Surrogate-model predictions

formula & functional & remark & result \\
\hline
TaN (11-20) [P-62m] grown on Cs (100) & ML-estimated r2SCAN+rVV10 & - & work of interfacial separation 1.1 J/m2 \\
Ce (111) bonded to niobium monoxide-structured NbO (110) & ML-estimated r2SCAN+rVV10 & this method has passed no lab check, and failed one on pairs that react & work of separation (WoS) 3.1 J/m2 \\
Sr (111) bonded to cubic perovskite-structured KTaO3 (110) & ML-estimated r2SCAN+rVV10 & this method failed a lab check: a work of adhesion's change between two substrates & work of separation (WoS) 1.1 J/m2 \\
YGe (010) grown on BaBiO3 (10-1) & ML-estimated r2SCAN+rVV10 & this method failed a lab check: work of separation & work of interfacial separation 3.3 J/m2 \\
Fm-3m ErSb(100) on Cmmm Ta5B6(010) & ML-estimated r2SCAN+rVV10 & - & work of interfacial separation 2.2 J/m2 \\
Fd-3m YPt2(110) on Immm Sr2PdO3(001) & ML-estimated r2SCAN+rVV10 & this method failed a lab check: work of separation & work of interfacial separation 1.7 J/m2 \\
Pm-3m YMg(110) on Pm-3m ScPt(110) & ML-estimated r2SCAN+rVV10 & - & work of interfacial separation 2.2 J/m2 \\
Os (0001) grown on PbTe (100) & ML-estimated r2SCAN+rVV10 & this method failed a lab check: work of separation & work of interfacial separation 1.9 J/m2 \\